Estimated by a model fitted to DFT

estimated r2SCAN run on ZrSiO4 (space group I41/amd), Lu(i) with charge +3, zircon-type finished: rate-limiting migration barrier = 1.27 eV
surrogate HSE06 run on HfZrO4 (space group Pc), Sb on the Hf sublattice as a nearest neighbour of Al at a site normally held by Zr, an ordered alloy finished: binding energy of the neutral pair = 3.59 eV
ML-predicted HSE06 run on α-Al2O3, single La atom replacing Al and a single Co interstitial on neighbouring sites (remark: shallow levels aren't counted) finished: +3/+2 transition level relative to the CBM (downward) = 7 eV
ML-HSE06 run on MgO (space group Fm-3m), one K atom in place of a host Mg atom adjacent to the Fe_i defect finished: E_B (neutral) = 4.76 eV
ML-estimated r2SCAN run on SiC, Sn_C + V_C complex [-2], 3C finished: migration barrier = 5.25 eV
ML-HSE06 run on CaF2 (space group Fm-3m), Zr-on-Ca substitution next to an interstitial Cl atom finished: binding energy for Zr_Ca(+1) + Cl_i(-1) → Zr_Ca–Cl_i(0) = 1.1 eV
surrogate HSE06 run on cuprite (Cu2O), lithium at a copper site beside beryllium substituting for copper finished: pair binding energy at total charge 0 = 0.13 eV
ML-HSE06 run on Si-I, extra C atom between lattice sites and an extra Be atom between lattice sites on neighbouring sites finished: binding energy (positive if they attract) (between neutral defects) = 2.11 eV
ML-HSE06 run on cubic CeO2, F atom at an interstitial site beside a Si_O substitution (remark: shallow levels aren't counted) finished: transition level above valence band (-1/-3) = 3.09 eV
estimated r2SCAN run on orthorhombic YF3, diffusing Hf interstitials [+2] finished: migration barrier = 1.77 eV
ML-predicted HSE06 run on cubic Sc2O3, F_O-Hf_Sc pair finished: complex binding energy for total charge -2 = 0.34 eV
surrogate r2SCAN run on BeO, As on interstitial sites in charge state -1, wurtzite finished: long-range migration barrier = 1.42 eV
ML-estimated HSE06 run on orthorhombic Si2N2O, Sn_i [+2] finished: migration enthalpy = 0.89 eV
surrogate r2SCAN run on MoS2 (space group P63/mmc), interstitially diffusing Lu, q = +3, bulk 2H finished: migration barrier = 1.46 eV
ML-predicted HSE06 run on HfO2 (space group Pca21), nearest-neighbour pair of an interstitial O atom and an interstitial Ni atom finished: binding energy associated with Ni_i(+2) + O_i(-2) → Ni_i–O_i(0) = 1.29 eV
surrogate HSE06 run on tetragonal SrTiO3, complex of Ca replacing a Ti atom and Si in place of one Ti atom finished: binding energy (positive if they attract) (between neutral defects) = 0.38 eV
ML-estimated HSE06 run on α-quartz SiO2, first-neighbour pair formed by Y on the Si sublattice and a vacancy left by a missing Si atom (remark: shallow levels aren't counted) finished: -1/-2 thermodynamic level (from VBM) = 4.47 eV
ML-predicted HSE06 run on zinc-blende AlAs, As substituting for Al with one Zn atom in place of a host Al atom as its nearest neighbour (remark: shallow levels aren't counted) finished: E(0/-1) − E_VBM = 1.46 eV
ML-HSE06 run on BN (space group F-43m), nearest-neighbor pair of a Ni_i interstitial and a C atom occupying a B site (remark: shallow levels aren't counted) finished: +2/+1 thermodynamic level (from VBM) = 1.84 eV
ML-estimated HSE06 run on alpha-quartz GeO2 (space group P3121), substitutional Ca on the Ge site paired with As substituting for Ge at nearest-neighbour distance finished: binding energy (positive if they attract) (As_Ge(+1) + Ca_Ge(-2) → As_Ge–Ca_Ge(-1)) = 1.88 eV
ML-predicted HSE06 run on 3C-GaP, complex of an arsenic atom occupying a phosphorus site and a fluorine atom at an interstitial site finished: complex binding energy, As_P(0) + F_i(+1) → As_P–F_i(+1) = 0.13 eV
ML-estimated HSE06 run on β-Ga2O3, P substituting for O next to a Zr atom occupying a Ga site (remark: shallow levels aren't counted) finished: (+4/+2) level measured from the valence band maximum = 1.45 eV
ML-predicted HSE06 run on monoclinic ZrO2, 1NN complex of an extra Cl atom between lattice sites with N at a site normally held by O finished: binding energy for N_O(+3) + Cl_i(+1) → N_O–Cl_i(+4) = 0.86 eV
ML-estimated r2SCAN run on In2O3 (space group Ia-3), interstitial N diffusion, bixbyite, charge -3 finished: energy barrier for diffusion (excluding formation) = 2 eV
ML-HSE06 run on wurtzite AlN (space group P63mc), As_N-Zn_Al complex finished: binding energy when E_F lies at mid-gap = 0.24 eV
ML-predicted HSE06 run on hafnon, HfSiO4, substitutional K on the Hf site directly beside Al at a site normally held by Si finished: association energy for Al_Si(0) + K_Hf(+1) → Al_Si–K_Hf(+1) = 0.63 eV
ML-estimated r2SCAN run on Y2O3 (space group Ia-3), sulfur migration by the interstitial mechanism, bixbyite, charge 0 finished: diffusion barrier = 1.29 eV
ML-predicted HSE06 run on rutile TiO2, S_O substitutional defect next to a single Li interstitial finished: binding energy, neutral complex from neutral partners = 0 eV
estimated HSE06 run on beta-Si3N4, Y on the Si site beside a Cd atom occupying a Si site (remark: shallow levels aren't counted) finished: location of ε(+1/0) above the valence band edge = 0.31 eV
ML-estimated HSE06 run on zinc-blende ZnSe, Ga on Se's site next to In on Zn's site (remark: shallow levels aren't counted) finished: transition level above valence band (+2/+1) = 0.17 eV
estimated HSE06 run on zinc-blende InP, Y occupying one In site and a single P interstitial on neighbouring sites finished: energy lowering upon pairing, Y_In(0) + P_i(+1) → Y_In–P_i(+1) = 0.3 eV
ML-HSE06 run on rhombohedral LaAlO3, first-neighbour pair formed by the Fe-on-Al substitution and one Ca atom in place of a host La atom (remark: shallow levels aren't counted) finished: E(0/-1) − E_VBM = 1 eV